Estimates from a network trained on simulations (not first-principles results)

Within ML-r2SCAN meta-GGA, Ga2Nb9SiC4 (space group P4/mmm) is found to have a bulk modulus of 211 GPa.

Within ML-r2SCAN meta-GGA, Zn4AuTi4 (100) (space group I4/m) is found to have a work function of 4.01 eV.

I4_1/a CaZnF4(001) covered by Pmc2_1 AlGaN2(010) [wurtzite (10-10)] was studied in ML-r²SCAN+rVV10 with HSE06 band edges, where its valence offset (film less substrate) equals 3.45 eV.

Within ML-r²SCAN+rVV10, PtBiSe (space group P2_13) is found to have a bulk modulus of 107 GPa.

Within ML-r²SCAN+rVV10 with HSE06 band edges, the Pm-3m LaPb3(110)/Fm-3m CaO(100) interface, fit 2 (remark: this method failed a lab check) is found to have an electron barrier of 1.70 eV.

Interstitial Br in HoZnPO (space group P4/nmm) was studied in an ML model of the study of a defect (r²SCAN, against HSE06's band edges) (remark: further charges may be stable), where its defect's formation energy in mid-gap, under the growth that favours it equals 4.67 eV.

amorphous In82Ge13Ga5 oxide was studied in ML-r²SCAN+rVV10 (remark: a learned potential made the glass), where its density equals 6.53 g/cm³.

Within ML-HSE06 hybrid DFT, interstitial O in CdMoSeO6 (space group P-421m) (remark: further charges may be stable) is found to have a transition level above valence band (+1/0) of 1.41 eV.